Calculated results with some random noise added

compound	symmetry	system	theory	remark	result
cubic yttria	-	pair made of an Al atom occupying an Y lattice site and a F atom occupying an O lattice site	approximate hybrid DFT (HSE06)	-	E_b (Al_Y⁰ + F_O⁻¹ → (Al_Y-F_O)⁻¹, > 0 is attractive) 0.36 eV
quartz (silicon dioxide)	P3₂21	pair made of a C atom occupying a Si lattice site and a Mg atom occupying a Si lattice site	approximate hybrid DFT (HSE06)	C_Si–Mg_Si can rearrange into a lower defect	E_b (C_Si⁰ + Mg_Si⁻¹ → (C_Si-Mg_Si)⁻¹, > 0 is attractive) 1.33 eV
boron nitride (BN)	F-43m	pair made of a C atom occupying a B lattice site and a Mg atom occupying a B lattice site	approximate hybrid DFT (HSE06)	-	E_b (neutral defects, > 0 is attractive) 5.66 eV
bixbyite indium(III) oxide	-	pair made of a Ga atom occupying an In lattice site and a Ga atom occupying an In lattice site	approximate hybrid DFT (HSE06)	-	E_b (Fermi level at the host's own trapped hole's level, > 0 is attractive) 0.31 eV
hexagonal La2O3	P-3m1	Y on La's site next to a vacancy of O	approximate hybrid DFT (HSE06)	-	E_b (Y_La⁰ + V_O⁺² → (Y_La-V_O)⁺², > 0 is attractive) 0.3 eV
HfZrO4	Pc	Ga on Hf's site next to Si on Hf's site, an ordered alloy	approximate hybrid DFT (HSE06)	the host may rearrange around Ga_Hf–Si_Hf(+2); the host may rearrange around Ga_Hf(+1)	E_b (Ga_Hf⁺¹ + Si_Hf⁺¹ → (Ga_Hf-Si_Hf)⁺², > 0 is attractive) 0.68 eV
silicon (Si)	-	S-vacancy complex	approximate hybrid DFT (HSE06)	-	E_b (neutral defects, > 0 is attractive) 3.16 eV
corundum (aluminum oxide)	-	pair made of a Ga atom occupying an Al lattice site and a vacancy on the Al sublattice	approximate hybrid DFT (HSE06)	Ga_Al–v_Al can rearrange into a lower defect; v_Al can rearrange into a lower defect	E_b (Ga_Al⁰ + V_Al⁻² → (Ga_Al-V_Al)⁻², > 0 is attractive) 0.22 eV
zirconium orthosilicate (ZrSiO₄)	I4₁/amd	pair made of a N atom occupying an O lattice site and a P atom occupying a Si lattice site	approximate hybrid DFT (HSE06)	the host may rearrange around N_O–P_Si(+3)	E_b (N_O⁺² + P_Si⁺¹ → (N_O-P_Si)⁺³, > 0 is attractive) -0.8 eV
4H-silicon carbide	P6₃mc	pair made of an Al atom occupying a Si lattice site and a vacancy on the Si sublattice	approximate hybrid DFT (HSE06)	Al_Si–v_Si(-1) can rearrange into a lower defect; Al_Si–v_Si can rearrange into a lower defect; v_Si can rearrange into a lower defect	E_b (Fermi level in the middle of the gap, > 0 is attractive) -0.52 eV
baddeleyite (zirconium dioxide)	-	pair made of a Cl atom occupying an O lattice site and a Mg atom occupying a Zr lattice site	approximate hybrid DFT (HSE06)	-	E_b (Fermi level in the middle of the gap, > 0 is attractive) 1.88 eV
cubic calcium fluoride	-	calcium divacancy	approximate hybrid DFT (HSE06)	the host may rearrange around v_Ca–v_Ca(0); the host may rearrange around v_Ca(0)	E_b (neutral defects, > 0 is attractive) 1.76 eV